Calculated results with some random noise added

approximate HSE06 gives the (Hf_Si–Li_i) defect complex in α-quartz silicon dioxide an E_bind (EF at the VBM, energy released on pairing) of 0.11 eV.

approximate HSE06 predicts that the (Ba_Hf–H_i) defect complex in monoclinic hafnia in P2_1/c, No. 14 has an E_bind (Ba_Hf′′ + H_i^{•} → (Ba_Hf–H_i)′, energy released on pairing) of 0.57 eV.

approximate HSE06 gives the (Si_C–Ti_Si) defect complex in 4H-silicon carbide an E_bind (Si_C^{•} + Ti_Si^{×} → (Si_C–Ti_Si)^{•}, energy released on pairing) of 1.36 eV.

approximate HSE06 gives the (C_N–Si_N) defect complex in beta-silicon nitride in P6_3/m, No. 176 an E_bind (neutral pair from neutral constituents, energy released on pairing) of 4.01 eV.

approximate HSE06 gives the (Al_C–Si_C) defect complex in cubic diamond (carbon) an E_bind (Al_C′ + Si_C^{×} → (Al_C–Si_C)′, energy released on pairing) of -3.8 eV.

approximate HSE06 predicts that Fe on Ga's site next to a vacancy of N in wurtzite GaN in P63mc has an E_bind (Fe_Ga^{×} + V_N^{•} → (Fe_Ga–V_N)^{•}, energy released on pairing) of -0.24 eV.

approximate HSE06 predicts that the (Ge_La–Ge_La) defect complex in A-type lanthana has an E_bind (Ge_La′ + Ge_La′ → (Ge_La–Ge_La)′′, energy released on pairing) of 0.58 eV.

approximate HSE06 predicts that the (Ga_As–Ga_As) defect complex in zincblende gallium(III) arsenide has an E_bind (EF at the CBM, energy released on pairing) of -0.19 eV.

approximate HSE06 predicts that the (F_O–Si_Hf) defect complex in monoclinic HfZrO4 (HZO) in Pc, No. 7 (an ordered alloy) (remark: some electrons of F_O–Si_Hf(-3) may be the host's own; some electrons of Si_Hf(-2) may be the host's own) has an E_bind (F_O′ + Si_Hf′′ → (F_O–Si_Hf)′′′, energy released on pairing) of 0.49 eV.

approximate HSE06 gives the (F_S–P_S) defect complex in 2H-molybdenum disulphide an E_bind (F_S^{×} + P_S′ → (F_S–P_S)′, energy released on pairing) of 0.54 eV.

approximate HSE06 gives Al on Si's site next to Al on Si's site in Si2N2O in Cmc21 an E_bind (neutral pair from neutral constituents, energy released on pairing) of 0.62 eV.

approximate HSE06 gives the (Ti_Al–Y_Al) defect complex in corundum (aluminum oxide) an E_bind (neutral pair from neutral constituents, energy released on pairing) of 0.44 eV.